Machine-learning estimates, not calculations

[surrogate r²SCAN+rVV10] orthorhombic BaTiO₃(100)/SrSnO₃(010) interface: work of separation = 3 J/m²
[surrogate r²SCAN+rVV10] MoN(10-11)/Ag₃Sn(100) interface: work of separation = 2.1 J/m²
[surrogate r²SCAN+rVV10] MgBe₂N₂(0001)/PtS(101) interface: work of separation = 0.7 J/m²
[surrogate r²SCAN+rVV10] Fm-3m SrCl2(111) on P-3m1 SrMg2Sb2(0001): work of separation = 0.6 J/m²
[surrogate r²SCAN+rVV10] Fm-3m CaF2(111) on P-3m1 ZrSe2(0001): work of separation = 0.3 J/m²
[surrogate r²SCAN+rVV10] PbI₂(0001) [4H polytype]/K₂PdCl₄(100) interface: work of separation = 0.1 J/m²
[surrogate r²SCAN+rVV10] P-62m Pd2Si(11-21) on P-3m1 Tm2O2S(01-11) (remark: this method failed a lab check: work of separation): work of separation = 1.4 J/m²
[surrogate r²SCAN+rVV10] Sr(0001)/Sc₃InN(111) interface: work of separation = 1.7 J/m²